ML-r2SCAN + spin-orbit coupling predicts that Rb2BaThF8 (I-4m2) has a SOC-induced conduction-band spin splitting of 0.0 meV.
ML-r2SCAN + spin-orbit coupling predicts that PbGe2O6 (C2/m) has a SOC-induced conduction-band spin splitting of 0.0 meV.